# Values estimated by a neural network (not first-principles results)

ML-RPBE predicts that the CoSi2Bi(111) surface (P4/nmm) has a RPBE ΔE_ads(*S) of -0.8 eV.
an ML model of the study of adsorption in HSE06+D4 (starting from r2SCAN's structures) predicts that the LiRh4Cu3(101) surface (I4/mmm) has an energy of adsorption of sulfur from D4-corrected HSE06 of -2.6 eV.
ML-RPBE gives the Ta4Sb3(100) surface (I4/mmm) a RPBE ΔE_ads(*H) of -0.5 eV.
an ML model of the study of adsorption in HSE06 (starting from r2SCAN's structures) gives the PtAl(321) surface (Pm-3m) a HSE06 adsorption energy of H of -0.3 eV.
an ML model of the study of adsorption in HSE06 (starting from r2SCAN's structures) gives the LiRhB(011) surface (Fddd) a HSE06 adsorption energy of S of -2.3 eV.
an ML model of the study of adsorption in HSE06 (starting from r2SCAN's structures) gives the (102) surface of NdSc3Al5Ga2Co9 (Imm2) an adsorption energy E_ads of OH calculated with the HSE06 hybrid functional of -1.7 eV.
an ML model of the study of adsorption in HSE06 (starting from r2SCAN's structures) gives the (111) surface of SrCa3Te4 (Pm-3m) a HSE06 adsorption energy of H of 1.2 eV.
an ML model of the study of adsorption in HSE06 (starting from r2SCAN's structures) predicts that the CaAl3(10-13) surface (P63/mmc) has a HSE06 adsorption energy of H of -0.4 eV.
an ML model of the study of adsorption in HSE06 (starting from r2SCAN's structures) gives the Pt3Cu3Zn2(112) surface (Pmm2) a HSE06 adsorption energy of H of -0.7 eV.
ML-RPBE gives the Mn3CuPo4(101) surface (I-42m) a RPBE ΔE_ads(*H) of 0.5 eV.
an ML model of the study of adsorption in HSE06 (starting from r2SCAN's structures) predicts that the In3Ir(AuO3)4(1-21) surface (P-1) has a HSE06 adsorption energy of N of 1.3 eV.
ML-RPBE predicts that the (001) surface of HfSc2C (C2/m) has a RPBE ΔE_ads(*O) of -3.5 eV.
ML-RPBE gives the MgTi3Zn4(110) surface (Pmmm) a RPBE ΔE_ads(*C) of 1.1 eV.
ML-RPBE gives the MoIn4(211) surface (Im-3m) a RPBE ΔE_ads(*H) of -0.4 eV.
ML-r²SCAN predicts that the Sc3CuSi2(100) surface (Pnma) has a r²SCAN adsorption energy of S of -3.6 eV.
ML-RPBE predicts that the FePt9Ga2(102) surface (P4/mmm) has a RPBE ΔE_ads(*H) of -0.4 eV.